Estimated by a model fitted to DFT

formula; symmetry; case; method; remark; result
zinc-blende GaSb; F-43m; interstitial Mn next to interstitial Ni; estimated HSE06 hybrid DFT; shallow levels aren't counted; transition level above valence band (+2/+1) 0.04 eV
4H-silicon carbide; -; K_Si–V_C; ML-predicted HSE06 hybrid DFT; shallow levels aren't counted; transition level above valence band (-1/-2) 2.67 eV
zincblende zinc sulfide; No. 216; Si_S–Nᵢ; ML-estimated HSE06 hybrid DFT; -; binding energy (positive if they attract) (Si_S(+2) + N_i(+1) → Si_S–N_i(+3)) 1.71 eV
C-type scandium oxide; -; Ba_Sc–Y_Sc; estimated HSE06 hybrid DFT; -; binding energy (positive if they attract) (Ba_Sc(+1) + Y_Sc(+1) → Ba_Sc–Y_Sc(+2)) 0.14 eV